Estimates for ideal, clean interfaces

Q: What does ML-estimated r2SCAN+rVV10 give for the F-43m BN(100)/P4₂/nmc HfO₂(100) interface?
A: The work of separation is 3.77 J/m².